| Crystal | Symmetry | System | Theory | Isotopically pure lattice thermal conductivity [W/mK] |
|---|---|---|---|---|
| AgSbWO6 | P-31c, trigonal | at 300 K | ML-DFT (r2SCAN) | 2.14 |